Nb₄Ti₃Tc (space group Pmmm), (211) facet by ML-r²SCAN -> work function 3.91 eV
Fe₃PdP₂ (space group Pmc2₁), (120) facet by ML-r²SCAN -> work function 4.61 eV